Machine-learning estimates, not calculations

At the ML-predicted HSE06 level, Ga at a site normally held by La and Si occupying one O site on neighbouring sites in hexagonal La2O3 shows a fixed-charge binding energy (q = 0) of 1.71 eV.
At the ML-estimated HSE06 level, a vacancy of O next to a vacancy of Zr in monoclinic ZrO2 shows a fixed-charge binding energy for v_O(+2) + v_Zr(-4) → v_O–v_Zr(-2) of 3.08 eV.